However they are worded, all statements below give machine-learned estimates of the named method's results, not calculations or measurements. Some random noise has been added.

ML-predicted r2SCAN+rVV10 film-substrate work of separation (including relaxation, with the impurity remaining on the surface where it is more stable) for the AgMg(110)/baddeleyite-type ZrO2(111) interface after the addition of 9.4 atoms/nm² of S (remark: this method failed a lab check: a work of adhesion's change between two substrates): 0.72 J/m2.
Within ML-predicted r2SCAN, the work of separation for an interface holding F at an areal density of 9.9 nm^-2 between Ir(001) and bismite-type Bi2O3(010) (remark: not checked against measurements) comes to about 0.6 J/m2.
If you need the relaxed separation work for the Ag(111)/N-ended ε-Fe2N-type Ta2N(11-21) interface after the addition of 8.8 H atoms per square nanometre (remark: not checked against measurements), ML-predicted r2SCAN gives 0.8 J/m².
According to ML-predicted r2SCAN, the work of separation (relaxed separated slabs minus the joined interface, per unit area, with the impurity on its preferred side) for the Ir(111)/MoB2(01-12) (rhombohedral MoB2 structure) boundary decorated with F at 0.86 monolayer coverage (remark: not checked against measurements) equals about 0.5 J/m².
We consider the Cu(111)/SrO-ended cubic perovskite-type SrTiO3(001) junction incorporating 10.5 C atoms per square nanometre (remark: not checked against measurements), for which the ML-predicted r2SCAN relaxed separation work is 0.8 J/m2.
According to ML-predicted r2SCAN, the film-substrate work of separation (including relaxation, with the impurity remaining on the surface where it is more stable) for Au(111)/B-ended CuAl2-type W2B(001) with N at an areal density of 8.7 nm^-2 between film and substrate (remark: not checked against measurements) equals about 0.4 J/m2.
The ML-predicted r2SCAN+rVV10 data give the relaxed separation work (lower of the values for leaving the impurity on the film or on the substrate) for TiN(001) in contact with Ti-ended 312 MAX-type Ti3SiC2(0001) across an interface containing C at a coverage of 1/4 ML (remark: this method has passed no lab check, and failed one on pairs that react) as about 2.28 J/m2.
Evaluating the relaxed film-substrate work of separation for Ag(001) on SnO2(101) (rutile structure) with 9.2 atoms/nm² of C between them (remark: not checked against measurements) with ML-predicted r2SCAN gives about 0.4 J/m².
Within ML-predicted r2SCAN+rVV10, the work of separation for Nb(110) in contact with Ta2C(01-11) (anti-CdI2 structure) across an interface containing 6.9 Cr atoms per square nanometre (remark: this method has passed no lab check, and failed one on pairs that react) comes to 4.3 J/m².
Going by ML-predicted r2SCAN+rVV10, the relaxed work of separation (impurity left on the energetically preferred surface) for an interface holding 2.8e14 atoms/cm² of F between Pt(111) and baddeleyite-type ZrO2(001) (remark: this method failed a lab check: a work of adhesion's change between two substrates) should be about 1.7 J/m².
The ML-predicted r2SCAN+rVV10 separation energy per unit area (after relaxation, impurity kept on the side that minimizes the energy) for Cu(001) bonded to V-ended V2AlC(0001) (211 MAX structure) with S at a dose of 1.2e15 cm^-2 in between (remark: this method has passed no lab check, and failed one on pairs that react) is 1.4 J/m2.
System: the AgMg(110)-on-CoSi2(111) (fluorite structure) interface carrying F at a coverage of 0.62 ML (remark: not checked against measurements); functional: ML-predicted r2SCAN; relaxed separation energy per unit area: 0.5 J/m2.
The ML-predicted r2SCAN+rVV10 result for the relaxed work of separation of Cu(111) deposited over 1.3e15 atoms/cm² of F on rock salt-type LiF(110) (remark: this method failed a lab check: a work of adhesion's change between two substrates) is 0.8 J/m².
The work of adhesion (energy per area to part the interface into relaxed surfaces, leaving the impurity where the energy is lower) obtained with ML-predicted r2SCAN for TiN(001) bonded to Al-ended Ti2AlC(0001) (211 MAX structure) with 1.1e15 atoms/cm² of S in between (remark: not checked against measurements) is 0.68 J/m².
When Bi(0001) in contact with V-ended VB2(0001) (aluminium diboride structure) across an interface containing O at 10.5 atoms per nm² (remark: this method has passed no lab check, and failed one on pairs that react) is treated with ML-predicted r2SCAN+rVV10, the relaxed work of separation is about 0.4 J/m2.
This section concerns Mo(110) on Co-ended FeSi-type CoSi(111) with a sheet density of 9.0e14 Cl atoms per cm² between them (remark: this method has passed no lab check, and failed one on pairs that react), whose interfacial work of separation (both surfaces relaxed, impurity retained by the one that binds it more strongly) in ML-predicted r2SCAN+rVV10 is 0.5 J/m².
For the film-substrate work of separation (including relaxation, with the impurity remaining on the surface where it is more stable) for the In(101)/Al-ended LiAlO2(101) (γ-LiAlO2 structure) junction incorporating 4.8 N atoms per square nanometre (remark: not checked against measurements), the ML-predicted r2SCAN value is 1.4 J/m².
